Neural-network predictions for known or invented materials.

Within ML-DD-RSH-CAM, Nb_Zr in Zr2Ba3O7 (I4/mmm) (remark: further charges may be stable) is found to have a (0/−) level relative to the valence band maximum of 5.26 eV. Within ML-r²SCAN, La2TiVN5 (Cmc21) is found to have a formation energy from the elements of -1.56 eV atom⁻¹. AgIr3Mg2Sb4 (P-4m2) was studied in ML-r²SCAN, where its formation energy from the elements equals -0.23 eV atom⁻¹. AlAuSi2 (C2/m) was studied in ML-r²SCAN, quasi-harmonic to first order, where its r²SCAN orientation-averaged coefficient of linear thermal expansion at 300 K equals 8.7 ×10⁻⁶ K⁻¹. MnNaF3 (Pnma) was studied in ML-r²SCAN+U+rVV10 and PBEsol+U, where its low-frequency dielectric constant equals 9.0. HoMg (100) deposited on SrO (100) was studied in ML-r²SCAN+rVV10 with HSE06 band edges (remark: this method failed a lab check; 4f levels left out), where its n-SBH equals 0.22 eV. Within ML-r²SCAN, a dilute Ba solute in Au (Fm-3m) is found to have a ΔH_sol (elemental solute reference) of -0.27 eV. a-Ta0.57Al0.43O2.07 was studied in ML-r²SCAN+rVV10 (remark: a learned potential made the glass), where its density equals 6.19 g/cc. Within ML-r²SCAN, CuGa4Al8Mg3 (Pmc2_1) is found to have an ω_p of 6.11 eV. ZnRhFeGa (P-3m1) was studied in ML-HSE06, where its estimated energy gap equals 0.00 eV. V_S in arsenopyrite-type RuSbS was studied in ML-DD-RSH-CAM (remark: further charges may be stable), where its (0/−) level relative to the valence band maximum equals 0.85 eV. Within ML-r²SCAN+rVV10, V6Si5 (011) deposited on AgScO2 (01-12) (remark: this method failed a lab check) is found to have a work of separation (WoS) of 2.00 J/m².